Estimated by a model fitted to DFT

Formula  System  Functional  Binding energy associated with Mg_Hf(0) + Se_O(+6) → Mg_Hf–Se_O(+6) [eV]
baddeleyite-type HfO2  Mg on Hf's site next to Se on O's site  estimated HSE06  3.39